Estimates, from a fitted model

For each compound: ML-estimated direct gap [eV]; ML-estimated shear modulus [GPa]
BiHg2AgI8: 2.1, 6.6
AgSb2I7: 1.8, 7.3
scandium sesquiselenide: 1.6, 33.8
hexagonal BeS0.1O0.9 (P63mc): 7.5, 124
Sn2Tl2Eu3S8: 1.9, 17.2
Li2Al2SiSe6: 3.6, 18.0
P6Sn2Se11: 1.7, 13.3
germanous oxide: 3.2, 32.5
Ag2RuBr6: 1.1, 6.9
Cu6TlEr6AsS17: 2.0, 30.5
cubic Cd3Te2Cl2 (I213): 3.1, 11.5
La2Cs3I9: 3.7, 6.3
Ca5Si8N14: 4.9, 102
SrEr0.9Ce0.1CuSe3: 2.1, 27.3
NiMoS4: 1.1, 31.9
cubic Cs2NaBiI0.79F5.21 (Fm-3m): 5.0, 13.5